crystal, space group, case, theory, remark, result
a-Ge₀.₇₄Al₀.₂₆Ox, -, -, ML-r2SCAN+rVV10, a learned potential made the glass, Young's modulus 60 GPa
C3 Mn2 Y2(010) slab, No. 12, -, ML-r2SCAN, -, specific surface energy 1.75 J m-2
B3 La1 Mg1 O7, No. 67, -, ML-HSE06, -, predicted band gap E_g 6.33 eV
Al4Zn6InSi6Sb8As9, I-4, -, ML-r2SCAN, -, m_e* 0.252 m_e
Hf1 N4 Sc4 Si1(011̄2) slab, No. 166, -, ML-r2SCAN, -, work function 2.78 eV
La1 N8 Pm3 Sc4, No. 141, "point defect v(N)⁰, μ_N at the N-rich limit", ML-r2SCAN, -, E_f 2.07 eV
SiO₂ with a crystalline MoTa overlayer, -, -, ML-r2SCAN, a learned potential made the glass; this method failed a lab check, EWF 4.15 eV
Ba1 Cu2 Te2, No. 216, -, ML-r2SCAN, without LO-TO splitting, highest-frequency Γ mode without LO–TO splitting 147 cm⁻¹
C₂₀H₁₆Tc₂N₂O₄Zn₂, No. 2, -, ML-r2SCAN+rVV10, -, bulk elastic modulus 14.1 GPa
CuPd(110)/HfC(110) (rock salt structure) stack, -, -, ML-r2SCAN+rVV10, this method failed a lab check, interfacial work of separation 4.01 J m-2
stack of two IrOBr monolayers, -, -, ML-r2SCAN+rVV10, this method failed a lab check, work of adhesion 0.287 J m-2
amorphous silicon zirconium oxynitride (Si₀.₉₄Zr₀.₀₆O₁.₅₅₆N₀.₂₉₆), -, -, ML-r2SCAN with HSE06's shift, a learned potential made the glass; this method failed a lab check, predicted Tauc gap 5.00 eV
Ba₀.₅Sr₀.₅Sn₀.₅Ti₀.₅O₃/BaₓPb₁₋ₓTiO₃ (x = 0.5) heterostructure on KTaO₃(001), -, -, an ML model of a dielectric-dependent hybrid + SOC, this method failed a lab check, CBO (Ba₀.₅Pb₀.₅TiO₃ relative to Ba₀.₅Sr₀.₅Sn₀.₅Ti₀.₅O₃) -1.46 eV
Te4 Zr1(101) slab, No. 141, -, ML-r2SCAN, -, r²SCAN adsorption energy of OH 0.09 eV
1L-GaSe/Re(101̄0), -, -, ML-r2SCAN+rVV10, -, unrelaxed work of adhesion 2.01 J m-2
LaTiSb3, Pbcm, (102) surface, ML-r2SCAN, -, specific surface energy 0.80 J m-2